Wherever a method is named below, the value is a machine-learned estimate of what it would give, not a calculation or measurement. Some random noise has been added.

Within ML-estimated HSE06, the incremental interstitial binding energy for a single Zr interstitial bound to a monovacancy with four P substituted in its first shell in germanium (remark: all defects neutral) comes to 3.28 eV.
At the ML-estimated HSE06 level, the pair binding energy (neutral charge states, negative if unbound) for the Zn interstitial directly beside the Pt interstitial in quartz-type GeO2 is 1.3 eV.
ML-estimated r2SCAN work of separation for Pt(001) bonded to Hf-ended SrHfO3(010) (orthorhombic perovskite structure) with 1.00 ML of S in between (remark: not checked against measurements): about 0.3 J/m2.
For Ag at an interstitial site as a nearest neighbour of one Cr atom in place of a host Cu atom in Cu2O (Pn-3m), we find the ML-estimated HSE06 neutral binding energy (referenced to the two isolated neutral defects, positive if pairing is favoured) to be 1.5 eV.
ML-estimated HSE06 | the defect formed when a vacant O site captures the vanadium interstitial in SnO2 (P42/mnm) | pairing energy (isolated neutral defects minus neutral pair, positive if bound) | about 1.3 eV
Here the relaxed separation energy per unit area for AgMg(110) on LaScO3(100) (orthorhombic perovskite structure) with 8.7e14 Si atoms per square centimetre between them (remark: not checked against measurements) is given by ML-estimated r2SCAN as about 0.88 J/m².
